Within ML-HSE06 + SOC, the GaAs1−xSbx (x = 0.9375)/In0.3125Al0.6875As0.4375Sb0.5625 heterojunction (substrate: GaSb(110)) is found to have a predicted E_g(GaAs0.0625Sb0.9375) of 0.491 eV. Within ML-HSE06 + SOC, the HgxMg1−xSe (x = 0.3125)/InP heterojunction (substrate: InP0.75Sb0.25(001)) is found to have a predicted E_g(Hg0.3125Mg0.6875Se) of 1.85 eV. In0.4375Al0.5625As0.4375Sb0.5625/In0.375Al0.625As0.5Sb0.5 on InP(001) was studied in ML-HSE06 + SOC, where its predicted E_g(In0.4375Al0.5625As0.4375Sb0.5625) equals 1.13 eV. Within ML-HSE06 + SOC, the Si1−xGex (x = 0.53125)/Ge1−xSnx (x = 0.125) heterojunction (substrate: GaAs(001)) is found to have a predicted E_g(Si0.46875Ge0.53125) of 0.85 eV. the In0.6875Al0.25Ga0.0625Sb/Cd0.3125Mg0.6875S0.1875Te0.8125 heterojunction (substrate: Cd0.3125Mg0.6875S0.1875Te0.8125(001)) was studied in ML-HSE06 + SOC, where its predicted E_g(In0.6875Al0.25Ga0.0625Sb) equals 0.56 eV. Within ML-HSE06 + SOC, the GaAs1−xSbx (x = 0.5625)/In0.125Ga0.875As0.8125P0.1875 heterojunction (substrate: GaSb(110)) is found to have a predicted E_g(GaAs0.4375Sb0.5625) of 0.271 eV. GaAs0.6875Sb0.3125/AlAs on InP(001) was studied in ML-HSE06 + SOC, where its predicted E_g(GaAs0.6875Sb0.3125) equals 0.62 eV. In0.1875Ga0.8125As/CdS0.625Te0.375 on GaAs(001) was studied in ML-HSE06 + SOC, where its predicted E_g(In0.1875Ga0.8125As) equals 1.03 eV. Within ML-HSE06 + SOC, the In0.5Al0.4375Ga0.0625As/Hg0.5Zn0.1875Mg0.3125S0.1875Se0.8125 heterojunction (substrate: GaAs0.8125Sb0.1875(001)) is found to have a predicted E_g(In0.5Al0.4375Ga0.0625As) of 1.38 eV. Al0.875Ga0.125As0.5625P0.4375/AlAs0.6875Sb0.3125 on In0.25Ga0.75As(110) was studied in ML-HSE06 + SOC, where its predicted E_g(Al0.875Ga0.125As0.5625P0.4375) equals 1.83 eV. Within ML-HSE06 + SOC, the In0.1875Al0.8125As0.6875P0.3125/InP heterojunction (substrate: GaAs(001)) is found to have a predicted E_g(In0.1875Al0.8125As0.6875P0.3125) of 1.96 eV. the ZnxCd1−xSe (x = 0.3125)/InxGa1−xP (x = 0.625) heterojunction (substrate: In0.6875Ga0.3125As(001)) was studied in ML-HSE06 + SOC, where its predicted E_g(Zn0.3125Cd0.6875Se) equals 1.54 eV.